Surrogate-model predictions

Formula & Theory & Remark & Work of separation [J/m²] \\
\hline
cubic Al(110) on top of hexagonal YSi2(10-11) & ML-estimated r2SCAN+rVV10 & - & 1.4 \\
I4/mcm Ta2Ni(101) on Cmc21 MoP2(021) & ML-estimated r2SCAN+rVV10 & - & 3.65 \\
Fm-3m Rh(110) on R-3 TiNb3O6(10-11) & ML-estimated r2SCAN+rVV10 & this method failed a lab check: work of separation & 1.8 \\
I4/mcm Ir3Si(110) on I4/mmm Pt2Si(101) & ML-estimated r2SCAN+rVV10 & - & 3.74 \\
orthorhombic IrSi(011) on top of tetragonal Y2BiO2(001) & ML-estimated r2SCAN+rVV10 & - & 2.83 \\
cubic TiRe(100) on top of hexagonal Pt2Ge(10-10) & ML-estimated r2SCAN+rVV10 & - & 4.81 \\
trigonal Ta2C(0001) on top of rhombohedral CrI3(0001) & ML-estimated r2SCAN+rVV10 & this method failed a lab check: work of separation & 1.36 \\
tetragonal TiH2(101) on top of rhombohedral PtCoO2(01-12) & ML-estimated r2SCAN+rVV10 & - & 2.84 \\
cubic LaMg(111) on top of TiSi2(111) (Fddd) & ML-estimated r2SCAN+rVV10 & - & 2.69 \\
tetragonal Gd2BiO2(103) on top of tetragonal CuAl2(101) & ML-estimated r2SCAN+rVV10 & - & 1.35 \\
tetragonal MnGa(001) on top of tetragonal Hf3Si2(111) & ML-estimated r2SCAN+rVV10 & - & 3.46 \\
Fd-3m TiW(110) [bcc (110)] on Pnma Pd3B(001) & ML-estimated r2SCAN+rVV10 & - & 4.42 \\
Fd-3m LaNi2(110) on I-42d CuInSe2(101) & ML-estimated r2SCAN+rVV10 & this method failed a lab check: work of separation & 2.25 \\
trigonal GaPO4(10-10) on top of tetragonal ZnF2(100) & ML-estimated r2SCAN+rVV10 & - & 0.85 \\
Hf(0001)–O-ended PtCoO2(01−11) interface & ML-estimated r2SCAN+rVV10 & this method has passed no lab check, and failed one on pairs that react & 5.38 \\
hexagonal Mg(0001) on top of cubic ScSb(100) & ML-estimated r2SCAN+rVV10 & - & 1.02 \\